| compound | method | intergranular segregation free energy [eV] |
|---|---|---|
| Zn solute in Ni at 550 K | ML-r²SCAN | -0.2 |
| Ta in Ni at 550 K | ML-r²SCAN | -0.5 |
| Tc solute in Mo at 800 K | ML-r²SCAN | -0.3 |
| Rh solute in Ta at 650 K | ML-r²SCAN | -0.6 |
| Al in Mo at 550 K | ML-r²SCAN | -0.2 |
| H solute in Rh at 450 K | ML-r²SCAN | -0.4 |
| H solute in Ni at 500 K | ML-r²SCAN | -0.3 |
| I solute in Cu at 850 K | ML-r²SCAN | -1.3 |
| Mg solute in Ir at 550 K | ML-r²SCAN | -0.4 |
| K in Ag at 500 K | ML-r²SCAN | -0.9 |
| B in Al at 450 K | ML-r²SCAN | -0.9 |
| Ca solute in Rh at 600 K | ML-r²SCAN | -1.2 |